Surrogate-model predictions

Te on C's site next to interstitial C in 4H-SiC (space group P63mc) was studied in ML-estimated HSE06, where its binding energy (positive if they attract) (Te_C(+2) + C_i(+2) → Te_C–C_i(+4)) equals -1.93 eV.